Estimates, from a fitted model

compound | ML-estimated incompressibility [GPa]
ZrAsO4 = 158
P-3m1 Sn0.9Ge0.1S2 = 29.1
WFeCa2O6 = 150
Mo2Sc5C7 = 193
Y2.55Yb0.45Al5O12 = 185
LiFeCr2O8 = 50.1
Mo6Ca = 194
MoNaAsO6 = 61
Ti0.97Ir0.03 = 107
YCu0.99Li0.01S2 = 68
Pnnm MoFe4 = 182
Ni4Os = 243
Fe4C3 = 201
Sc5Ge3 = 91
aluminum vanadate (I41/a) = 101
CuZrRbK2F9 = 35.5
R-3 Cr2Se3O12 = 54
Al0.6Co2.4O4 = 227
Sc0.5Zr0.22F3.78 = 19.8
Zr0.7Ge0.3Cl3.1 = 14.3
P63/m BaMg2Se3O12 = 49.2
Sn2TeSe = 38.6
F-43m Zn0.89Fe0.11Se = 62
Gd0.2Y0.8CoIn5 = 75